Estimates, from a fitted model

For each compound: ML-estimated second-order elastic constant C44 [GPa]; ML-estimated heat of formation [eV per atom]; ML-estimated volume per atom [Å³]
ordered Cs0.75Rb0.25Br is 7.3 -2.09 39.7
Rb2SCl6 is 9.3 -1.18 27.2
In4V2La is 48.6 -0.25 21.7
Ca12Ni17O29 (F-43m) is 78 -2.11 10.89
BaCsF3 is 13.8 -3.64 23.5
CaZnC2O6 is 38.7 -2.10 10.60
Au2I3 is 7.4 -0.05 34.0
Ce0.15Gd0.85 is 21.4 -0.07 33.4
NiTlBe3Cl9 is 6.5 -1.51 22.9
Mn0.04Cd0.96O is 52 -1.35 13.10
NaI0.98Cl0.02 is 7.4 -1.51 33.8
Ti2Ho2Te7 is 18.3 -1.13 28.2
Sc2Eu3O6 is 61 -3.56 14.25
Er0.96Sc0.04 is 27.6 -0.09 30.3
C4Ir3Zr is 73 -0.12 11.39
Os0.73Pt0.27 is 191 0.05 14.25
Be0.96Ba0.04O is 88 -3.09 8.31
Ca2.99Mg0.01Fe1.97Al0.03Si3O12 is 83 -2.99 10.95
K2GeBr6 is 8.5 -1.30 31.3
Hf0.03Ta0.97 is 81 -0.03 18.23
Ag2GeF6 is 9.4 -2.02 13.98
Pd54Al23Mg23 is 71 -0.79 14.88
YTi0.94Nb0.06O3 is 74 -3.58 11.61
InVNb is 81 -0.06 17.57